Crystal  Space group  Method  Remark  Result
a-Ta0.31Ti0.28Hf0.26La0.15O2.08  -  ML-r²SCAN+rVV10  a learned potential made the glass  Young's modulus 109 GPa
Au2NiP3Sb3  P4/mmm  ML-r²SCAN+rVV10  -  bulk modulus 103 GPa
monolayer α-In2Se3 (tetrahedral In down) on As(01-12)  -  ML-r²SCAN+rVV10  -  unrelaxed work of separation 0.28 J/m²
Th2CCl  R-3m  ML-r²SCAN+rVV10  -  shear modulus 47.0 GPa